Machine-learning estimates, not calculations

[ML-predicted r2SCAN+rVV10] Pm-3m NdCd(110) on Cmcm VB(010): separation work = 3.19 J/m^2